Estimates, from a fitted model

For each compound: ML-estimated fundamental gap [eV]; ML-estimated atomic volume [Å³]
LuLiSe2, 2.93, 22
Cu1.97Ni0.03O, 2.28, 12.8
LiSbSe1.4S0.6, 0.98, 23
AgZnAsS3, 2.12, 21
Cu2.09Zn1.06Si0.19Ge0.76Se4, 1.47, 22
K3Sc2GaO6 (space group P-1), 4.96, 14.6
O4H3Cl2HgLi2, 3.88, 13.5
NiK2Te2, 1.06, 32